Estimates, from a fitted model

Columns: ML-estimated formation energy [eV/atom]; ML-estimated hardness [gigapascals]; ML-estimated volume per atom [Å³]; ML-estimated thermal conductivity [W/(m K)]; ML-estimated modulus of compression [GPa]
Li2CrTc2O11 -1.7 2.70 13.49 2.17 31
Cs2CoCu8GeSe8 -0.47 2.43 22.2 0.69 41
Li₂TiAl (Fm3̄m) -0.18 2.64 15.80 22.8 56
RbCCl3O5 -0.64 0.77 18.87 0.98 12
Fe2CuN3 -0.06 5.5 10.63 24.1 150
K₂FeO₄ -1.5 1.77 17.06 1.97 28
Ba₃Sb₂ -1.2 1.41 42.0 0.95 29
Ti₂CoO -1.5 7.6 12.10 23.9 180